# Properties predicted by machine learning for real and hypothetical materials

At the ML-HSE level, SrSbSe2F in P4/nmm shows an estimated band gap of 0.21 eV.
At the ML-HSE level, SnBaGeSbN in R3m shows an estimated band gap of 0.62 eV.
According to ML-HSE, Cs2CdThTe4 in P2/m has an estimated band gap of 1.56 eV.
At the ML-HSE level, Cu4InNd2Ce3S11 in P63/mmc (remark: 4f levels left out) shows an estimated band gap of 1.87 eV.
At the ML-HSE level, C4H6N8O8 in P21 shows an estimated band gap of 3.86 eV.
At the ML-GW (G0W0@r²SCAN) level, Gd(CO3)F in P-62m shows an estimated band gap of 8.24 eV.
At the ML-HSE level, intermetallic Ni2Mo3Li4Sn in R3m shows an estimated band gap of 0.00 eV.
According to ML-HSE, Tl5VP6O24 in P1 has an estimated band gap of 2.28 eV.
According to ML-GW (G0W0@r²SCAN), CdAlSbTe in Pmn21 has an estimated band gap of 2.03 eV.
According to ML-HSE, Y2SiI2 in R-3m has an estimated band gap of 0.41 eV.
At the ML-HSE06+D3 level, NbPb7Cl48 in Immm shows an estimated band gap of 0.59 eV.
According to an ML model of an optimally tuned hybrid with spin-orbit coupling, barium tantalum oxide (Ba2Ta2O7) in P21 has an estimated band gap of 5.24 eV.
According to ML-HSE, LiNaI2O4F4 in C2/m has an estimated band gap of 5.54 eV.
According to ML-HSE, Ta2NiS5 in R-3m has an estimated band gap of 0.00 eV.
At the ML-QSGW level, Bi2Pu2NO7F5 in Pm shows an estimated band gap of 5.43 eV.
According to an ML model of an optimally tuned hybrid, Se2O5F2 in P-421c has an estimated band gap of 7.37 eV.
At the ML model of an optimally tuned hybrid with spin-orbit coupling level, strontium lanthanum yttrium oxide (SrLaYO4) in P4/mmm shows an estimated band gap of 5.23 eV.
At the ML-HSE level, lanthanum manganese aluminum silicide (La3MnAl4Si4) in Cmmm shows an estimated band gap of 0.00 eV.
According to ML-HSE, Rb3SbSeS3 in R3c has an estimated band gap of 3.12 eV.
According to ML-G0W0 with spin-orbit coupling, lead hafnium oxide (PbHf6O13) in P-1 has an estimated band gap of 4.80 eV.
According to ML-HSE, strontium cobalt fluoride (SrCoF4) in Ama2 has an estimated band gap of 5.09 eV.
At the ML-HSE level, PtKTeO6 in P4/mmm shows an estimated band gap of 0.10 eV.
At the ML model of an optimally tuned hybrid with spin-orbit coupling level, CsLi6BiO6 in R-3m shows an estimated band gap of 4.23 eV.
According to ML-HSE, ruthenium osmium phosphide (RuOsP4) in P2/m has an estimated band gap of 1.12 eV.
At the ML model of an optimally tuned hybrid with spin-orbit coupling level, potassium rubidium tantalum oxide (KRbTa2O4) in C2/m shows an estimated band gap of 2.08 eV.
At the ML-HSE level, Zr3SnO8 in P2 shows an estimated band gap of 5.38 eV.
At the ML-HSE level, BiCd2Sr4As5Se9 in Pbca shows an estimated band gap of 1.67 eV.
At the ML-HSE level, silver cadmium fluoride (AgCd2F5) in Cmcm shows an estimated band gap of 2.74 eV.
At the ML-HSE level, C2H6BF4N5 in P-1 shows an estimated band gap of 5.86 eV.
According to ML-HSE, silver palladium iodide (AgPdI3) in P-1 has an estimated band gap of 1.61 eV.
At the ML-HSE level, barium calcium gallium phosphide (Ba2CaGa2P4) in C2/m shows an estimated band gap of 0.65 eV.
At the ML-HSE level, CsInS2O8 in P-3m1 shows an estimated band gap of 5.92 eV.